# Neural-network predictions for possibly hypothetical materials

74.2SiO₂–22.7MgO–3.1Al₂O₃ glass (mol%) was studied in ML-r2SCAN+rVV10 (remark: a learned potential made the glass), where its density equals 2.46 g/cm³.
Within ML-r2SCAN+rVV10, Si₃₈As₃₁Se₃₁ glass (remark: a learned potential made the glass) is found to have a density of 3.63 g/cm³.
Within ML-r2SCAN+rVV10, amorphous Ge56Ti20Te19Nb5 oxide (remark: a learned potential made the glass) is found to have a density of 4.24 g/cm³.
Within ML-r2SCAN+rVV10, Ca₂₄Se₄₇Te₂₉ glass (remark: a learned potential made the glass) is found to have a density of 4.64 g/cm³.
amorphous Zn72Ti28 oxide was studied in ML-r2SCAN+rVV10 (remark: a learned potential made the glass), where its density equals 5.09 g/cm³.
Bi₀.₅₅Si₀.₄₅O₁.₂₅₅N₀.₃₁₄ glass was studied in ML-r2SCAN+rVV10 (remark: a learned potential made the glass), where its density equals 6.19 g/cm³.
glassy W₄₀B₄₀Ni₂₀ was studied in ML-r2SCAN meta-GGA (remark: a learned potential made the glass), where its density equals 13.69 g/cm³.
S₁₆Ge₁₁Si₇₃ glass was studied in ML-r2SCAN+rVV10 (remark: a learned potential made the glass), where its density equals 3.10 g/cm³.
Within ML-r2SCAN+rVV10, amorphous Sn68Al32 oxide (remark: a learned potential made the glass) is found to have a density of 5.79 g/cm³.
Within ML-r2SCAN+rVV10, amorphous As12Hf16Se72 (remark: a learned potential made the glass) is found to have a density of 5.53 g/cm³.
Within ML-r2SCAN+rVV10, amorphous Si73Ba24Al3 oxynitride with 70% N (remark: a learned potential made the glass) is found to have a density of 3.72 g/cm³.
Within ML-r2SCAN+rVV10, 65.1Al₂O₃–23.6La₂O₃–11.3SiO₂ glass (mol%) (remark: a learned potential made the glass) is found to have a density of 4.08 g/cm³.